| crystal | space group | theory | remark | result |
|---|---|---|---|---|
| ZrAl deposited on a-Al₂O₃ | - | ML-r²SCAN | a learned potential made the glass; this method failed a lab check | effective work function 3.7 eV |
| Au₄In₃Sn₃ intermetallic | Cm | ML-r²SCAN | - | energy of formation -0.2 eV per atom |